Approximate values: calculated results with some random noise added.

Going by approximate HSE, the binding energy of the complex for neutral pair from neutral constituents (isolated defects minus complex) for the In_{Cd}-Ag_{Cd} complex in zincblende CdTe should be about 1.71 eV.
Going by approximate HSE, the energy barrier for migration within the (0 0 1) plane for Cr migration by the interstitial mechanism in GaN (P63mc, wurtzite, charge +3, unpaired electrons: 3) should be 1.89 eV.
If approximate r²SCAN is used for ruthenium-vacancy-assisted migration of ruthenium-site tin in Ru (P63/mmc, no. 194, hcp), the resulting solute-vacancy binding energy (positive = attractive) is about 0.57 eV.
Here the binding energy of the complex for (F_{C}-P_{C})^{••••} from F_{C}^{•••} + P_{C}^{•} (isolated defects minus complex) for the P_{C}-F_{C} complex in 4H-SiC (remark: F_C–P_C(+4) may not be converged) is given by approximate HSE as -1.1 eV.
Entry for the ZnSeTe (Te fraction 0.125)/Zn0.6875Mg0.3125S0.4375Se0.5625 interface on a (001) GaAs substrate: approximate HSE06 + SOC valence band offset of ZnSe0.875Te0.125 with respect to Zn0.6875Mg0.3125S0.4375Se0.5625 = about 0.81 eV.
